# Values estimated by a neural network for known or invented materials

crystal  space group  theory  450 nm reflectance [%]
YRh2Sb  P21/m  ML-r²SCAN  45.6
Ba2YPt4Sn3  P-4m2  ML-r²SCAN  39.2
YFeAlGa  F-43m  ML-r²SCAN  49.9
YCr2Si  Pnma  ML-r²SCAN  47.1
MgIrAgIn  F-43m  ML-r²SCAN  42.7
Ru2ZnGe  P4/mmm  ML-r²SCAN  45.1
Hf3CuNi2  P4/mmm  ML-r²SCAN  38.7
monoclinic MgAu₈Ge₂  C2/m, monoclinic  ML-r²SCAN  65.9
orthorhombic SrAgAsAl₅  Imm2, orthorhombic  ML-r²SCAN  61.2
monoclinic SrAsSb₂  C2/m, monoclinic  ML-r²SCAN  47.3
NbReCo  Imma  ML-r²SCAN  58.7
trigonal MnPt₂Sn₄  P3̄m1, trigonal  ML-r²SCAN  57.1
monoclinic Mn₃Nb₂Ta  P2₁/m, monoclinic  ML-r²SCAN  56.4
tetragonal Ca₈In₂Rh  P4₂/mmc, tetragonal  ML-r²SCAN  50.2
orthorhombic Pd₁₂Rh₅Al  Immm, orthorhombic  ML-r²SCAN  67.4
monoclinic Mg₃Zn₅  P2/m, monoclinic  ML-r²SCAN  83.9
orthorhombic ZnCu₆Sb₂Rh₇  Ima2, orthorhombic  ML-r²SCAN  52.4
orthorhombic Cd₄PPt₂Se₉  Cmmm, orthorhombic  ML-r²SCAN  34.7
monoclinic Ta₃TiCrCo₃Pd₄  Pc, monoclinic  ML-r²SCAN  55.1
Zr14Hg2Se8S15  Immm  ML-r²SCAN  31.6
cubic Ba₄CdTa₃O₁₂  Im3̄m, cubic  ML-r²SCAN  12.5
Y2Ga2CoPdRu4  C2/m  ML-r²SCAN  54.6
monoclinic Sr₂MgPt₂In₃  Cm, monoclinic  ML-r²SCAN  50.5
monoclinic Ca₂Ir₂Mg₃  C2/m, monoclinic  ML-r²SCAN  49.7
Zr5Ge3Bi  P63/mcm  ML-r²SCAN  46.8
cubic Mo₂₄AgSi₇  Im3̄, cubic  ML-r²SCAN  59.9
orthorhombic Ca₄Ti₃Ag  Pmm2, orthorhombic  ML-r²SCAN  53.7
monoclinic Ca₁₂Zr₁₄AgIr₈Rh₂  C2/m, monoclinic  ML-r²SCAN  43.2
orthorhombic CaRh₂Zn₁₀  Fmmm, orthorhombic  ML-r²SCAN  59.8
hexagonal La₃Ga₆AgSn₁₂Te₂  P6₃/mmc, hexagonal  ML-r²SCAN  63.9
trigonal LiLa₂Se₃  P3̄m1, trigonal  ML-r2SCAN+rVV10  19.9
orthorhombic Fe₂SnGe  Pmmn, orthorhombic  ML-r²SCAN  47.9